Estimates, from a fitted model

For each compound: ML-estimated total thermal conductivity [W m⁻¹ K⁻¹]; ML-estimated Young's modulus E [GPa]
Sn3Mg4S10: 1.6 75
Tl3PtSe4: 0.63 36
Sn6YbSb8P: 7.6 64
monoclinic KCS2 [#14]: 1.7 18
TlAsO2: 1.6 33
Ba2ScPWO9: 1.6 100
CaCu(SiS3)2: 1.2 59
HfSi3Sn4: 20 90
ZnSnP1.4As0.6: 3.7 100
Li0.6InAg0.4Se2: 1.1 39
Nd2SiO5: 2.8 140
cubic SnS0.9Te0.1 [#225]: 1.0 53
HYW2O8: 2.9 110
SiTe3As: 1.0 39
monoclinic Eu5Br8 [#12]: 1.0 32
VNiAs [Pnma]: 3.5 180
Nb2RuS6: 12 80
Be0.08Fe1.92O3: 9 210
ordered NbTe0.5Se3.5: 2.3 59
RuCs2Br6: 0.56 15
orthorhombic Ag2RbI3 [#62]: 0.16 14
Sr0.99Ga0.01O: 8.0 140
Ti2Tm2S7: 1.0 100
NaPrTi2O6: 2.0 220